Read every value below as a machine-learned estimate of what the stated method would give, not as a calculation or measurement. Some random noise has been added.

Next is Cu3Au (111) deposited over B impurities at 4.2e14 cm⁻² on Ni2Si (101) (remark: not checked against measurements), where ML-r²SCAN puts the relaxed work of separation at 2.62 J/m2.
ML-r²SCAN predicts the dopant segregation energy for an interface between Ta2AlC (MAX phase) and Si (001) containing substitutional B (remark: an idealized interface) to be -0.74 eV.
With the ML-r²SCAN functional, the segregation energy (final minus initial energy as the dopant leaves the semiconductor interior for the best interface site) for the Au interstitial sitting between the Cr film and the SiGe (001) surface (remark: an idealized interface) works out to about -2.2 eV.
Q: What is the ML-r²SCAN segregation energy (minimum dopant energy over interface sites minus its energy within the semiconductor) for the Ru_i defect at the interface between MoAl5 and Si (111) (remark: an idealized interface)? A: -3.0 eV.
For an extra Cu atom between lattice sites at the interface that SiGe (110) forms with V3Pd (remark: an idealized interface), we find the ML-r²SCAN minimum segregation energy (interface minus semiconductor interior, at the most favourable site) to be about -1.8 eV.
Checked the ML-r2SCAN+rVV10 relaxed film-substrate work of separation for N-ended tungsten carbide-type TaN (0001) coated with Na (110), with S at 9.0 atoms per nm² at the boundary (remark: this method has passed no lab check, and failed one on pairs that react) and got 0.45 J/m2.
For the pairing energy for neutral defects (energy released on pairing) for the Ru interstitial next to the Ni interstitial in rutile tin dioxide (No. 136), the ML-HSE value is -0.37 eV.
Next is the Ni (001)/MgO (001) interface after the addition of N at a coverage of 1/2 ML (remark: this method failed a lab check: a work of adhesion's change between two substrates), where ML-r2SCAN+rVV10 puts the work of separation (relaxed separated slabs minus the joined interface, per unit area, with the impurity on its preferred side) at about 0.60 J/m2.
ML-r²SCAN predicts the relaxed work of adhesion for TiN (001) deposited over O at a dose of 3.7e14 cm^-2 on V2C (110) (remark: not checked against measurements) to be 1.46 J/m2.
The table lists the ML-r²SCAN interface segregation energy (lowest-energy interface site minus semiconductor bulk site) for an interface between NbSi2 and Ge (110) containing interstitial Au (remark: an idealized interface) as -2.5 eV.
Density functional theory with ML-HSE puts the complex binding energy for neutral pair from neutral constituents (energy released on pairing) for Ba on Si's site next to interstitial Ru in zinc-blende SiGe (F-43m, an ordered alloy) at 2.63 eV.
Method: ML-r²SCAN; property: impurity-modified work of separation; structure: Ru (0001) on B-ended ZrB2 (0001) with 1.3e15 O atoms per square centimetre trapped beneath the film (remark: not checked against measurements); value: about 0.80 J/m2.
At the ML-HSE level, the pair binding energy (energy cost of separating the pair) for neutral defects for a Mn–Y defect pair (Mnᵢ–Y_Ge) in germanium is about 2.10 eV.
